Rough figures, taken from calculations and perturbed at random

We ran approximate HSE06 on a pair made of an aluminum substitutional on silicon and an interstitial oxygen atom (Al_Si–O_i) in 4H-CSi and found that its pairing energy (Fermi level at the conduction band minimum, > 0 is attractive) is -0.53 eV.